Crystal	Symmetry	Case	Theory	Remark	Result
AgSbS2	#148	-	ML-r²SCAN+rVV10	-	hole effective mass 1.56 m_e
NbV2Sn(1 0 2)	#123	-	ML-r²SCAN	-	surface energy per unit area 1.85 J m-2
Ge	#139	Mn in dilute solid solution	ML-r²SCAN	-	solution energy relative to the elemental solute 0.59 eV
PdH–InAlAs2 (110) interface	-	-	ML-r²SCAN with HSE06 band edges	this method failed a lab check	ΦBn 0.58 eV
Zn2BeS3	#9	-	ML-HSE06	-	electronic part of the relative permittivity (εel) 5.13
LuVO3 perovskite	-	-	ML-r²SCAN+U	-	average linear thermal expansion coefficient at 300 K 7.6 ×10⁻⁶ K⁻¹
CrOs	Pm-3m	(210) surface	ML-r²SCAN	-	electron work function 4.46 eV
Pd (111) on an antifluorite-type Li2O (110) substrate	-	-	ML-r²SCAN+rVV10 with HSE06 band edges	-	ΦBn 4.14 eV